Estimates for ideal, clean interfaces

[ML-estimated r²SCAN+rVV10] LaPd3 (111) on an AgCu2PS4 (110) substrate (remark: this method failed a lab check: work of separation): work of separation = 1.31 J/m²
[ML-estimated r²SCAN+rVV10] P63/mmc Cd(0001) on F-43m ZnSe(111)A (remark: this method failed a lab check: work of separation): work of separation = 0.63 J/m²
[ML-estimated r²SCAN+rVV10] Cmcm BaZnOS(011) on Pnma BiCuS2(100): work of separation = 0.81 J/m²
[ML-estimated r²SCAN+rVV10] Cu (110) on a Ta5B6 (010) substrate: work of separation = 4.36 J/m²
[ML-estimated r²SCAN+rVV10] LuVO4 (110) on an InN (10-10) substrate: work of separation = 0.98 J/m²
[ML-estimated r²SCAN+rVV10] TlBr (110) on a LaNbO4 (110) substrate: work of separation = 0.67 J/m²
[ML-estimated r²SCAN+rVV10] ScPt (111) on a Pd2B (010) substrate: work of separation = 3.16 J/m²
[ML-estimated r²SCAN+rVV10] tetragonal MoO2 (100) on a PtAl (110) substrate: work of separation = 1.93 J/m²
[ML-estimated r²SCAN+rVV10] PdSb2 (111) on a TiB2 (0001) substrate: work of separation = 3.72 J/m²
[ML-estimated r²SCAN+rVV10] TiAl (001) on a ScS (100) substrate: work of separation = 2.25 J/m²
[ML-estimated r²SCAN+rVV10] Ag (001)/VSi2 (11−21) (C40 type) stack (remark: this method has passed no lab check, and failed one on pairs that react): work of separation = 2.09 J/m²
[ML-estimated r²SCAN+rVV10] hexagonal La (0001) on a HgF2 (111) substrate (remark: this method failed a lab check: work of separation): work of separation = 6.45 J/m²
[ML-estimated r²SCAN+rVV10] Nb3B4 (101) on an InTe (100) substrate: work of separation = 2.13 J/m²
[ML-estimated r²SCAN+rVV10] PtGe2 (110) on a PdAs2 (100) substrate: work of separation = 1.44 J/m²
[ML-estimated r²SCAN+rVV10] Cu (100) on a SrCaSi (101) substrate (remark: this method failed a lab check: work of separation): work of separation = 2.01 J/m²
[ML-estimated r²SCAN+rVV10] Ba3Nb2O8 (01-12) on a LaSF (001) substrate: work of separation = 0.89 J/m²
[ML-estimated r²SCAN+rVV10] Ba(110) on MoB2(01−12) (rhombohedral MoB2 structure) (remark: this method has passed no lab check, and failed one on pairs that react): work of separation = 2.2 J/m²
[ML-estimated r²SCAN+rVV10] Pb3O4 (100) on a Sr2Si (100) substrate: work of separation = 1.73 J/m²
[ML-estimated r²SCAN+rVV10] TiRe (100) on a Nb3B2 (100) substrate: work of separation = 5.85 J/m²
[ML-estimated r²SCAN+rVV10] Pm-3m BaSnO3(110) on Fd-3m Gd2Sn2O7(110): work of separation = 1.53 J/m²
[ML-estimated r²SCAN+rVV10] Ir (100) on a Rb2O (100) substrate (remark: this method failed a lab check: work of separation): work of separation = 0.71 J/m²
[ML-estimated r²SCAN+rVV10] NbTe2 (10-1) on a GaF3 (10-14) substrate (remark: this method failed a lab check: work of separation): work of separation = 0.46 J/m²
[ML-estimated r²SCAN+rVV10] ZrSiS (001) on a Pd (110) substrate: work of separation = 2.04 J/m²
[ML-estimated r²SCAN+rVV10] Sc (0001)/LaPO4 (001) (monazite type) stack (remark: this method failed a lab check: a work of adhesion's change between two substrates): work of separation = 1.46 J/m²
[ML-estimated r²SCAN+rVV10] TiH2 (101) on a KCl (100) substrate (remark: this method failed a lab check: work of separation): work of separation = 0.23 J/m²
[ML-estimated r²SCAN+rVV10] LaInO3 (001) on a CaCl2 (010) substrate: work of separation = 1.18 J/m²
[ML-estimated r²SCAN+rVV10] La (111)/Al2O3 (100) (β-gallia structure) stack (remark: this method failed a lab check: a work of adhesion's change between two substrates): work of separation = 0.66 J/m²
[ML-estimated r²SCAN+rVV10] P4/mmm NbIr(100) on P-31m Ta2N(10-10): work of separation = 4.87 J/m²
[ML-estimated r²SCAN+rVV10] Cmcm NbB(010) on Pbam Ti9Se2(010): work of separation = 3.24 J/m²
[ML-estimated r²SCAN+rVV10] Nb3Al2C (110) on a V2C (110) substrate: work of separation = 4.92 J/m²
[ML-estimated r²SCAN+rVV10] P4132 Mo3Al2C(110) on Fm-3m LaH2(110): work of separation = 2.11 J/m²
[ML-estimated r²SCAN+rVV10] TaO2 (110) on a Ho (10-11) substrate: work of separation = 3.28 J/m²